These calculated values have been blurred a little, so none is exact.

According to approximate HSE, the relative energy of an interstitial in the bulk of Si0.25Ge0.75 (main interface site as zero) for interstitial Cl at the Ge/Si0.25Ge0.75(001) interface (sheet concentration of 1.59×10¹⁴ atoms/cm²) (remark: another sort of site lies lower; the alloy is an ordered stand-in) equals about 0.0 eV.
Q: What is the approximate HSE relative energy of an interstitial in the bulk of In0.5Al0.5As (main interface site as zero) for In0.5Al0.5As on InP(001) with Cu incorporated interstitially at the interface (sheet concentration of 1.43×10¹⁴ atoms/cm²)? A: about -0.04 eV.
The table lists the approximate r²SCAN substitutional impurity energy in the second atomic plane of germanium, referenced to the principal interface site for S in place of Ge at the interface of GaAs on Ge(001) (1.55×10¹⁴ per cm²) as -0.01 eV.
Checked the approximate r²SCAN energy difference ΔE for As-site substitution in the first GaAs atomic layer, measured from the main interface site for C substituting for As at the Al0.5Ga0.5As/GaAs(001) heterointerface (sheet concentration of 1.56×10¹⁴ atoms/cm²) and got about 0.16 eV.
Density functional theory with approximate HSE puts the total energy with the impurity replacing Si in the interior of Si minus that with it at the main interface site for In in place of Ge or Si at the interface of Ge on Si(110) (1.59×10¹⁴ per cm²) at about 0.47 eV.
Q: What is the approximate HSE relative energy (Si site in the 2nd atomic layer of Si0.75Ge0.25 vs. main interface site) for Si0.75Ge0.25 on (001) Si with Zn substitution for either Ge or Si at the interface (sheet concentration of 1.69×10¹⁴ atoms/cm²) (remark: the alloy is an ordered stand-in)? A: 0.03 eV.
Approximate r²SCAN | S in place of Ge or Si at the interface of Si0.75Ge0.25 on Si(110) (1.19×10¹⁴ per cm²) (remark: the alloy is an ordered stand-in) | site energy when replacing germanium in the interior of Si0.75Ge0.25, with the main interface site taken as zero | -0.04 eV
For Si0.5Ge0.5 on (110) Si with Tl substitution for either Ge or Si at the interface (sheet concentration of 1.19×10¹⁴ atoms/cm²) (remark: the alloy is an ordered stand-in), the relative energy (Ge site in the 2nd atomic layer of Si0.5Ge0.5 vs. main interface site) expected from approximate r²SCAN is about 0.0 eV.
Within the approximate HSE approximation, the energy of an interstitial in bulk Si relative to the main interface site for the Si0.5Ge0.5/Si(001) heterojunction with Br incorporated interstitially at the interface (sheet concentration of 1.69×10¹⁴ atoms/cm²) (remark: the alloy is an ordered stand-in) takes the value 0.2 eV.
